This document contains no calculations or measurements, only machine-learned estimates of what each named method would give. Some random noise has been added.

Question: For indium at a site normally held by Si at the interface of Si(111) with an overlayer of YGa₂ (remark: an idealized interface), what is the interfacial segregation energy (energy at the preferred interface site, taking the semiconductor interior as zero) in estimated DFT-r2SCAN? Answer: -1.3 eV.
For the aluminum interstitial at the ErSi/SiGe(001) interface (remark: an idealized interface), the segregation energy expected from estimated DFT-r2SCAN is -2.6 eV.
Method: estimated DFT-r2SCAN; property: interface segregation energy; structure: the Pt/Si(111) heterointerface hosting the tellurium-on-Si substitution (remark: an idealized interface); value: -1.75 eV.
Going by estimated DFT-r2SCAN, the solute segregation energy (energy with the dopant at its preferred interface site less that with it in the semiconductor) for tellurium on the Si sublattice at the plane of contact between Rh and SiGe(001) (remark: an idealized interface) should be -2.15 eV.
Using estimated DFT-r2SCAN, we find that the segregation energy per dopant atom for a single magnesium atom replacing Ge at the junction of Pt₂Ge and Ge(111) (remark: an idealized interface) is -2.2 eV.
As for interstitial lithium at the buried interface of LaSi₂ (ThSi2 type)-covered Ge(001) (remark: an idealized interface), the interfacial segregation energy with estimated DFT-r2SCAN comes out at -1.0 eV.
With exchange and correlation described by estimated DFT-r2SCAN, the bulk-to-interface transfer energy (dopant energy at the best interface site minus that in the semiconductor) for a single carbon interstitial at the interface between YRh₅ and Si(110) (remark: an idealized interface) is -2.7 eV.
What does estimated DFT-r2SCAN give for the segregation energy (dopant energy at the best interface site minus that inside the semiconductor) of an extra copper atom between lattice sites at the interface between V₃Ge (relaxed from COD 1538974) and SiGe(001) (remark: an idealized interface)? about -2.0 eV.
For an interface between Pt and Si(110) containing an extra molybdenum atom between lattice sites (remark: an idealized interface), the segregation energy expected from estimated DFT-r2SCAN is about -1.9 eV.
This section concerns Bi on Ge(001) with antimony substituting for Ge at the interface (remark: an idealized interface), whose segregation energy (minimum dopant energy over interface sites minus its energy within the semiconductor) in estimated DFT-r2SCAN is about -1.04 eV.
[estimated DFT-r2SCAN] The bulk-to-interface transfer energy (dopant energy at the best interface site minus that in the semiconductor) for ZrGe₂ (C49) on Si(001) with the Ru_i defect at the interface (remark: an idealized interface) is -2.0 eV.
Within estimated DFT-r2SCAN, the segregation energy per atom (most stable interface position minus a position inside the semiconductor) for palladium at an interstitial site at the Ge(111) face beneath a layer of Zr₂Rh (remark: an idealized interface) comes to -2.0 eV.
Estimated DFT-r2SCAN puts the solute segregation energy (energy with the dopant at its preferred interface site less that with it in the semiconductor) for an interface between V₃Ge and Si(111) containing an extra hydrogen atom between lattice sites (remark: an idealized interface) at -0.86 eV.
Turning to the Fe_i defect at the interface of Si(001) with an overlayer of Mo₃Ge (A15) (remark: an idealized interface), the estimated DFT-r2SCAN segregation energy per dopant atom amounts to -2.7 eV.
Method: estimated DFT-r2SCAN; property: segregation energy (energy change on moving the dopant from inside the semiconductor to its most stable interface site); structure: one sulfur atom in place of a host Si atom located at the Si(001)/NbGe₂ boundary (remark: an idealized interface); value: about -2.4 eV.
Estimated dopant segregation energy for substitutional beryllium on the Si site at an interface site in the Pt₃Si/SiGe(001) stack (remark: an idealized interface) (estimated DFT-r2SCAN): -1.60 eV.
The value we adopt for the estimated DFT-r2SCAN minimum segregation energy (interface minus semiconductor interior, at the most favourable site) of one scandium atom in an interstitial position at the boundary between Si(001) and a film of ScGe (remark: an idealized interface) is -1.2 eV.
